Rough figures, taken from calculations and perturbed at random

{"compound": "bixbyite Sc2O3", "system": "nearest-neighbour pair of Si occupying one Sc site and Si substituting for Sc", "method": "approximate HSE06", "+3/+2 charge-state transition energy above the VBM [eV]": 0.13}
{"compound": "zinc-blende InP", "space_group": "F-43m", "system": "Se in place of one P atom beside S substituting for P", "method": "approximate HSE06", "binding energy (positive if they attract) (S_P(+1) + Se_P(+1) → S_P–Se_P(+2)) [eV]": -0.22}
{"compound": "beta-Si3N4", "space_group": "P63/m", "system": "complex of substitutional C on the N sublattice and interstitial O", "method": "approximate HSE06", "neutral complex dissociation energy [eV]": 1.72}
{"compound": "4H-SiC", "system": "complex of the O-on-C substitution and the C-on-Si substitution at nearest-neighbour separation", "method": "approximate HSE06", "charge-conserving binding energy for C_Si(0) + O_C(0) → C_Si–O_C(0) [eV]": 1.97}